1. amorphous Fe62Si14B12Ni12: ML-r²SCAN (remark: a learned potential made the glass) formation energy per atom -0.06 eV atom⁻¹
2. hexagonal Fe$_2$Cs$_3$F$_9$ (P6$_3$/mmc): ML-HSE electronic dielectric constant 2.25
3. trigonal MgBa$_2$O$_3$ (P$\bar{3}$m1), O vacancy defect: ML-DD-RSH-CAM (remark: further charges may be stable) (1+/0) thermodynamic transition level above the valence band edge 4.37 eV
4. Cd(0001) on Y2O3(110) (bixbyite structure): ML-r2SCAN+rVV10 with HSE06 band edges n-type Schottky barrier 2.28 eV
5. La2(SeO4)3 (R-3c): ML-HSE electronic dielectric constant 2.39
6. triclinic P$_4$PdPt (P1), neutral Pt vacancy defect, Pt-rich regime: ML-r²SCAN formation energy E$_f$ 4.41 eV
7. hexagonal samarium(0001)/rhombohedral manganese titanate (01$\bar{1}$2) stack: ML-r2SCAN+rVV10 (remark: this method failed a lab check) interface separation energy 2.26 J m⁻²
8. a-Si–Ta–O (24.4 at.% Si, 7.7 at.% Ta and 67.9 at.% O): an ML model of a learned potential mass density 3.36 g/cc
9. amorphous Mn55Si45 oxide: ML-r²SCAN (remark: a learned potential made the glass) formation energy per atom -2.30 eV atom⁻¹
10. monoclinic TiGaSrNaSe$_5$ (C2): ML-r²SCAN predicted electronic band gap 0.75 eV
11. tetragonal Fe$_2$V$_2$C (001) (P4/nmm): ML-r²SCAN surface energy per unit area 2.14 J m⁻²
12. hexagonal PtZr (10$\bar{1}$0) (P6$_3$/mmc): ML-r²SCAN surface energy per unit area 1.70 J m⁻²
13. MgZn2Ga3 (R-3m), (11-20) surface: ML-r2SCAN+rVV10 work function Φ 4.17 eV
14. monoclinic Mn$_2$CrP$_{12}$ (20$\bar{1}$) (C2/c): ML-r²SCAN work function Φ 5.21 eV
15. tetragonal Sr$_2$Hg$_2$CaSe$_5$ (I$\bar{4}$m2), Se vacancy defect, Δμ at the growth limit of lowest defect ΔH$_f$: ML-r2SCAN+rVV10 with HSE06 band edges (remark: further charges may be stable) formation energy with the Fermi level at midgap 0.78 eV
16. triclinic ordered Ge$_{0.3125}$Si$_{0.6875}$ (P1), F interstitial defect, Δμ at the growth limit of lowest defect ΔH$_f$: ML-r2SCAN with HSE06 band edges (remark: further charges may be stable) formation energy with the Fermi level at midgap 2.05 eV
17. SrLa2ZnFe2O9 (Pmm2): ML-r2SCAN+U formation enthalpy -2.54 eV atom⁻¹
18. 1L-WSe$_2$/1T-TaS$_2$: ML-r2SCAN+rVV10 with HSE06 band edges (remark: this method failed a lab check) n-type Schottky barrier 1.54 eV
19. 1L-MoSSe (Se side down)/iron(110): ML-r2SCAN+rVV10 work of separation without relaxation 1.38 J m⁻²
20. tetragonal KSi (I4$_1$/acd): ML-r2SCAN, without spin-orbit coupling, over all directions conduction-band effective mass 0.73 m_0
21. rhombohedral NbTaLi$_2$O$_6$ (R3), substitutional Ti on the Nb site: ML-r2SCAN with HSE06 band edges (remark: further charges may be stable) (1+/0) thermodynamic transition level above the valence band edge 1.16 eV
22. cubic Al$_6$Co$_4$O$_{13}$ (100) (I$\bar{4}$3m), from the bulk band edges: ML-HSE ionisation energy 7.56 eV
23. TlAsO2 (P21/c): ML-r²SCAN bulk elastic modulus 17.4 GPa
24. a-AsSbSe (atomic ratio As:Sb:Se = 68:14:18): ML-r2SCAN with HSE06's shift (remark: a learned potential made the glass; this method failed a lab check) predicted Tauc band gap 0.71 eV